{"compound": "WPb5RuMoVTl7", "space_group": "F-43m, cubic", "method": "ML-r²SCAN", "resistivity at 300 K [μΩ cm]": 136}
{"compound": "Ni3(BO3)2", "space_group": "Pnnm", "system": "(100) surface, from the bulk band edges", "method": "ML-HSE", "ionization potential [eV]": 7.15}
{"compound": "Al4SrBaSi4(110) surface", "space_group": "Ia-3d, cubic", "method": "ML-r²SCAN", "surface energy [J/m²]": 0.75}
{"compound": "a-Al0.44Zr0.22Ti0.17La0.17O1.7", "method": "ML-r²SCAN", "remark": "a learned potential made the glass", "static dielectric constant": 17.5}
{"compound": "Ni12Zr2P7", "space_group": "P-6, hexagonal", "method": "ML-r²SCAN", "shear modulus [GPa]": 80}
{"compound": "amorphous As59Se25S16", "method": "ML-r2SCAN+D3", "remark": "a learned potential made the glass", "estimated gap without tail states [eV]": 1.60}
{"compound": "AuMgYO3", "space_group": "Cm, monoclinic", "system": "Mg-site vacancy", "method": "ML-HSE", "remark": "further charges may be stable", "transition level above valence band (0/-1) [eV]": 0.49}
{"compound": "Pt4In3Al3Y3La2", "space_group": "C2, monoclinic", "method": "ML-r²SCAN", "formation energy [eV per atom]": -1.01}
{"compound": "Au2Rb4GeP", "space_group": "Amm2, orthorhombic", "method": "ML-r2SCAN+rVV10", "mean electron effective mass [electron masses]": 0.50}
{"compound": "CaY2O4", "space_group": "Pnma", "method": "ML-r²SCAN", "bulk modulus [GPa]": 120}
{"compound": "Hg2S2O7", "space_group": "C2, monoclinic", "method": "ML-r²SCAN", "hole mass [m_e]": 2.26}
{"compound": "MoMgSr2O6", "space_group": "R-3m, rhombohedral", "method": "ML-r2SCAN, without spin-orbit coupling, over all directions", "mean electron effective mass [electron masses]": 1.55}
{"compound": "a-Ge0.09Te0.04Se0.87", "method": "ML-r2SCAN+rVV10", "remark": "a learned potential made the glass", "density [g/cm³]": 4.26}
{"compound": "Sc4Se3O(110) surface", "space_group": "Cmmm, orthorhombic", "method": "ML-RPBE", "adsorption energy of N by RPBE [eV]": -1.41}
{"compound": "Al2Ag2Te3S", "space_group": "C2, monoclinic", "system": "Te-site vacancy", "method": "ML-DD-RSH-CAM", "remark": "further charges may be stable", "transition level above valence band (0/-1) [eV]": 1.56}
{"compound": "NiSi (001) (Pnma) grown on NbSc3 (001) (I4/mmm)", "method": "ML-r2SCAN+rVV10", "remark": "this method failed a lab check", "work of separation [J/m²]": 3.89}